Machine-learning estimates, not calculations

formula & method & remark & work of separation (WoS) [J m⁻²] \\
\hline
Fm-3m Ir(100) on Fd-3m NdMg2(110) & ML-r2SCAN+rVV10 & - & 4.3 \\
rhombohedral InSe (0001) with a fcc Cu (100) overlayer & ML-r2SCAN+rVV10 & this method failed a lab check: work of separation & 0.8 \\
cubic Mg$_2$Sn (111) with a tetragonal TaO$_2$ (100) overlayer & ML-r2SCAN+rVV10 & this method failed a lab check: work of separation & 1 \\
cubic YPt$_3$ (100) with a tetragonal WSi$_2$ (101) overlayer & ML-r2SCAN+rVV10 & - & 4.5 \\
P-3m1 MgBr2(0001) on P4/nmm LaCuOS(001) & ML-r2SCAN+rVV10 & - & 0.3 \\
orthorhombic GeAsSe (001) with a cubic Cs$_2$PbCl$_6$ (100) overlayer & ML-r2SCAN+rVV10 & - & 0.1 \\
hexagonal MoS$_2$ (0001) with a PuBr3-type DyCl$_3$ (010) overlayer & ML-r2SCAN+rVV10 & - & 0.2 \\
tetragonal Nb$_3$B$_2$ (111) with a hexagonal VB$_2$ (10-11) overlayer & ML-r2SCAN+rVV10 & - & 4.2 \\
Pm-3n Nb3Au(111) on Fm-3m La(111) & ML-r2SCAN+rVV10 & - & 2.9 \\
P63/mmc Mg(10-11) on Pm-3m VTc(100) & ML-r2SCAN+rVV10 & - & 3.5 \\
cubic CdTe (110) with a cubic RbF (100) overlayer & ML-r2SCAN+rVV10 & - & 0.3 \\
orthorhombic W$_2$C (101) with a tetragonal NbAs (101) overlayer & ML-r2SCAN+rVV10 & - & 4.1 \\
cubic Sc$_4$C$_3$ (110) with a cubic PdCu$_3$ (110) overlayer & ML-r2SCAN+rVV10 & this method failed a lab check: work of separation & 3.3 \\
β-NaN$_3$ (01-12) with a fcc Cu (110) overlayer & ML-r2SCAN+rVV10 & this method failed a lab check: work of separation & 0.7 \\
tetragonal ZrSiSe (001) with a fcc Cu (111) overlayer & ML-r2SCAN+rVV10 & - & 1 \\
tetragonal Sm$_2$O$_2$Te (103) with an orthorhombic Pd$_3$S (111) overlayer & ML-r2SCAN+rVV10 & this method failed a lab check: work of separation & 1.5 \\
cubic Ca (110) with a cubic Pd$_3$Sn (111) overlayer & ML-r2SCAN+rVV10 & - & 2.2 \\
fcc Pt (111) with a cubic TiIr$_3$ (110) overlayer & ML-r2SCAN+rVV10 & - & 4.7 \\
orthorhombic Ca$_3$VN$_3$ (001) with a hexagonal Ti (10-11) overlayer & ML-r2SCAN+rVV10 & this method failed a lab check: work of separation & 2.7 \\
rhombohedral RbHoSe$_2$ (11-20) with a fcc Pt (111) overlayer & ML-r2SCAN+rVV10 & this method failed a lab check: work of separation & 1.6 \\
cubic BeS (100) with a cubic RuAl (100) overlayer & ML-r2SCAN+rVV10 & this method failed a lab check: work of separation & 2.7 \\
rhombohedral Ti$_5$Al$_2$C$_3$ (0001) with a bcc W (100) overlayer & ML-r2SCAN+rVV10 & - & 4.7 \\
zinc-blende ZnTe (110) with an orthorhombic Mo$_2$C (101) overlayer & ML-r2SCAN+rVV10 & this method failed a lab check: work of separation & 1.9 \\
Fm-3m NaBr(110) on F-43m AlAs(110) & ML-r2SCAN+rVV10 & - & 0.7 \\